ML estimates for possibly hypothetical materials (not simulated directly).

We ran ML-r2SCAN+rVV10 and HSE06 on C₈H₁₀MgN₁₂ (#2) and found that its static dielectric constant κ is 4.0.

When Mg₂Zn₅AlOF₁₅ (#9) is calculated with ML-r2SCAN meta-GGA, the static dielectric constant κ is 7.

We ran ML-r2SCAN and r2SCAN+rVV10 on cesium lithium bromide (CsLi₂Br₃) (#60) and found that its static dielectric constant κ is 6.5.

We ran ML-r2SCAN meta-GGA on strontium vanadate fluorapatite (Sr₅V₃O₁₂F) and found that its static dielectric constant κ is 10.

When hafnium thallium molybdenum oxide (HfTl₄Mo₂O₁₀) (#79) is calculated with ML-r2SCAN meta-GGA, the static dielectric constant κ is 34.

When praseodymium ytterbium oxide (PrYb₃O₆) (#5) is calculated with ML-r2SCAN meta-GGA, the static dielectric constant κ is 15.

We ran ML-HSE06 hybrid DFT on YNb3O6 (P6322) and found that its static dielectric constant κ is 13.

When BiSCl (#62) is calculated with ML-r2SCAN and r2SCAN+rVV10, the static dielectric constant κ is 39.

When TaVO4F2 (P1) is calculated with ML-r2SCAN meta-GGA, the static dielectric constant κ is 29.

We ran ML-r2SCAN meta-GGA on Sr₂LaIn₈BiS₁₇ (#14) and found that its static dielectric constant κ is 24.

We ran ML-r2SCAN meta-GGA on BaV₂SiO₈ (#147) and found that its static dielectric constant κ is 10.

When NbO(VO4) (Pna21) is calculated with ML-r2SCAN meta-GGA, the static dielectric constant κ is 38.